Estimated by a model fitted to DFT

| Formula | Symmetry | Case | Theory | Remark | Result |
|---|---|---|---|---|---|
| polar orthorhombic HfO2 | - | Ba on Hf's site next to La on Hf's site | ML-predicted HSE06 | - | binding energy for Ba_Hf(0) + La_Hf(-1) → Ba_Hf–La_Hf(-1) 0.29 eV |
| α-Al2O3 | R-3c | Mg occupying one Al site in the first coordination shell of an extra K atom between lattice sites | estimated HSE06 | shallow levels aren't counted | transition level for 0/-2 relative to the VBM 8.05 eV |
| 4H-SiC | - | Ru in place of one Si atom paired with Sc replacing a Si atom | ML-HSE06 | shallow levels aren't counted | location of ε(+1/0) above the valence band edge 1.29 eV |
| monoclinic ZrO2 | P21/c | Ta at a site normally held by Zr immediately neighbouring Ta at a site normally held by Zr | ML-HSE06 | shallow levels aren't counted | transition level above valence band (+1/0) 4.52 eV |
| alpha-GaN | - | C on Ga's site next to interstitial Ga | ML-predicted HSE06 | shallow levels aren't counted | +4/+2 level relative to the VBM 0.95 eV |
| Ga2O3 | - | P_O bound to a nearest-neighbour O vacancy in the +1 charge state, β-phase | ML-predicted r2SCAN | - | migration barrier 2.75 eV |
| cubic diamond (C) | - | nearest-neighbour pair of a single Cu interstitial and the O-on-C substitution | ML-HSE06 | shallow levels aren't counted | transition level above valence band (0/-1) 3.2 eV |